Source of all values: a machine-learned model estimating the named method's output, not calculations or measurements. Some random noise has been added.

System: one C atom in an interstitial position attached to a dopant-vacancy complex of composition Sn3V in Ge (Fd-3m) (remark: all defects neutral); functional: ML-predicted HSE06; incremental interstitial binding energy: 4.4 eV.
With the ML-predicted HSE06 functional, the neutral-state binding energy for a pair of adjacent defects in HfO2 (Pca21) comprising Cr occupying one Hf site and Pd at an interstitial site works out to 5.5 eV.
The interfacial segregation energy (energy at the preferred interface site, taking the semiconductor interior as zero) for one Zr atom in an interstitial position in the interfacial region of Hf5Ge3/Si(111) (remark: an idealized interface), according to ML-predicted r2SCAN, is -3.32 eV.
For Sr(001) bonded to Ti-ended Mn5Si3-type Ti5Si3(0001) with an amount of H equivalent to 1.00 ML in between (remark: not checked against measurements), we find the ML-predicted r2SCAN relaxed separation work (lower of the values for leaving the impurity on the film or on the substrate) to be 1.4 J/m².
The ML-predicted r2SCAN result for the work of separation (relaxed, with the impurity staying on whichever surface gives the lower energy) of the W(110)-on-B-ended ScB2(11-21) (aluminium diboride structure) interface carrying a sheet density of 1.2e15 N atoms per cm² (remark: not checked against measurements) is about 2.9 J/m².
